Machine-learning estimates, not calculations

Formula	Symmetry	Case	Method	Migration barrier [eV]
C	Fd-3m	K migration by the vacancy mechanism, diamond-cubic, on C's site, paired with a vacancy of C, charge -1	ML-predicted r²SCAN	7.71
SiC	F-43m	O migration by the vacancy mechanism, 3C, on Si's site, paired with a vacancy of Si, charge +2	ML-predicted r²SCAN	7.22
TiO2	I41/amd	Cr migration by the interstitial mechanism, anatase, charge +1	ML-HSE	0.96
hafnium silicate	I41/amd	interstitial Pd (Pd_{i}) diffusion, zircon-type, charge state +3	ML-r²SCAN	0.92
gallium phosphide	-	V_{Ga}-mediated Nb_{Ga} diffusion, charge state -1	ML-r²SCAN	2.21
hafnium oxide	Pca21	V_{O}-mediated N_{O} diffusion, polar orthorhombic, charge state +3	surrogate r²SCAN	1.13
zirconium silicate	I41/amd	interstitial As (As_{i}) diffusion, zircon-type, charge state 0	ML-estimated r²SCAN	0.6
Ge	Fd-3m	Hf migration by the vacancy mechanism, diamond-cubic, on Ge's site, paired with a vacancy of Ge, charge -2	ML-predicted r²SCAN	1.68